| Formula | Symmetry | System | Theory | Remark | Result |
|---|---|---|---|---|---|
| hexagonal Ge₄NaPt₆ | P6̄m2 | - | ML-r2SCAN | - | plasma energy ħω_p 3.5 eV |
| Pd5Au | C2/m | - | ML-r2SCAN | - | estimated band gap 0.0 eV |
| melt-quenched amorphous SiZrYON (19.7 at.% Si, 14 at.% Zr, 4.2 at.% Y, 38.5 at.% O and 23.6 at.% N) | - | - | ML-r2SCAN | a learned potential made the glass | total dielectric constant (electronic + ionic) 14 |
| cubic SiGe (110) with a trigonal MgCl₂ (0001) overlayer | - | - | ML-r²SCAN+rVV10 | this method failed a lab check | work of separation (WoS) 0.2 J m-2 |
| tetragonal BiGeLiS₄ | P4/nnc | - | ML-r2SCAN | - | optical permittivity ε_opt 7.0 |
| ZnS (001)–NiSb₂ interface | - | - | ML-r2SCAN | - | γ_int 1.0 J m-2 |
| rhombohedral AsBi₂Mg | R3m | - | ML-r²SCAN+rVV10 | - | estimated band gap 0.0 eV |
| tetragonal Cl₆Li₂Sn | P4₂/mnm | - | ML-r2SCAN | - | effective hole mass 2.0 m_e |
| tetragonal Sn | I4₁/amd | dilute-limit Al incorporation | ML-r2SCAN | - | solution energy E_sol (elemental solute reference) 0.4 eV |
| cubic AlLaNSbTa₆ (2 0 1) surface | Pm3̄ | - | ML-r2SCAN | - | work function 3.6 eV |
| trigonal Hg₄La₄Rb₄S₃Te₉ | P3̄m1 | 300 K | ML-r²SCAN+rVV10 | - | monoisotopic lattice thermal conductivity 0.6 W/(m·K) |
| K (110) coating on scheelite-structured BaWO₄ (001) | - | - | ML-r²SCAN+rVV10 with HSE06 band edges | - | electron injection barrier 0.6 eV |
| tetragonal CdGeRb₂Se₄ (0 0 1) surface | I4̄2m | - | ML-r²SCAN+rVV10 | - | VBM depth below vacuum 4.0 eV |
| melt-quenched amorphous SiBAlON (29.6 at.% Si, 4 at.% B, 2.9 at.% Al, 51.4 at.% O and 12.1 at.% N) | - | - | ML-r²SCAN+rVV10 | a learned potential made the glass | mass density (ρ) 2.4 g/cm³ |
| tetragonal CsGaPt₂ | I4̄2d | (Pt_Ga + Ga_Pt) defect complex, charge: 0 | ML-r²SCAN+rVV10 | - | formation energy of a pair of neighbouring anti-site defects 1.6 eV |
| hexagonal Mg₅U (112̄2) surface | P6̄2m | - | ML-r2SCAN | - | surface energy per unit area 0.9 J m-2 |
| triclinic Cl₄I₁₀IrPdY₆ | P1̄ | - | ML-r²SCAN+rVV10 | - | total (electronic + ionic) dielectric constant 9 |
| amorphous Hf80La15Ga5 oxynitride with 35% N | - | - | ML-r²SCAN with HSE06's shift | a learned potential made the glass; this method failed a lab check | estimated optical band gap E_g from the Tauc plot 3.5 eV |
| tetragonal Bi₂GeO₅ | I4/m | H at an interstitial site (Hᵢ), in the growth environment that most promotes this defect | ML-r²SCAN with HSE06 band edges | further charges may be stable | defect formation enthalpy with the Fermi energy at midgap 0.2 eV |
| tetragonal Ga₂O₁₂Se₃ (1 1 0) surface | P4bm | from the bulk band edges | ML-r2SCAN | - | VBM depth below vacuum 9.9 eV |
| rhombohedral Cr₃F₁₅Rh₂ | R3 | Al incorporated on the Cr sublattice (AlCr) | ML-r²SCAN with HSE06 band edges | further charges may be stable | charge-state transition level (+/0) referenced to the VBM 0.6 eV |
| melt-quenched amorphous S-Ge-In-Se (24 at.% Ge, 16 at.% In and 3 at.% Se, balance S) | - | - | ML-r²SCAN+rVV10 | a learned potential made the glass | E_form -0.4 eV/atom |
| InGaP₂ (001)–MnSi interface | - | - | ML-r²SCAN with HSE06 band edges | this method failed a lab check | electron injection barrier 0.8 eV |
| orthorhombic Cl₁₄GaIn₇ | Fmmm | - | ML-r²SCAN+rVV10 | - | effective hole mass 1.9 m_e |
| tetragonal AgGaSe₂ | I4̄2d | Li at an interstitial site (Liᵢ), in the growth environment that most promotes this defect | ML-r²SCAN with HSE06 band edges | further charges may be stable | defect formation enthalpy with the Fermi energy at midgap 0.7 eV |
| NaMgB13C | Ima2 | interstitial H | an ML model of the study of a defect (r²SCAN+rVV10, against HSE06's band edges) | further charges may be stable | mid-gap defect formation energy in the most favourable chemical-potential limit 1.6 eV |
| BaHf₀.₅Ge₀.₅O₃/Ba₀.₅Pb₀.₅Sn₀.₅Ti₀.₅O₃ heterojunction, strained to SrTiO₃ (001) | - | - | an ML model of a dielectric-dependent hybrid + SOC | this method failed a lab check | VBO (first layer relative to the second layer) -0.8 eV |
| melt-quenched amorphous SrSiMgON (28.6 at.% Sr, 11.3 at.% Si, 7 at.% Mg, 43 at.% O and 10.1 at.% N) | - | - | an ML model of a learned potential | - | mass density (ρ) 4.0 g/cm³ |
| MgIrSnO6 | P42nm | - | ML-r2SCAN | - | effective hole mass 2.8 m_e |
| monoclinic IrNi₃₅Te₂₄ | Pm | - | ML-r2SCAN | - | modulus of elasticity in shear 37 GPa |
| tetragonal Au₂CsY₂ (1 1 2) surface | I4/mmm | - | ML-r²SCAN+rVV10 | - | work function 2.6 eV |
| CuBe2BN4 | I-4 | - | ML-HSEsol | - | estimated band gap 2.0 eV |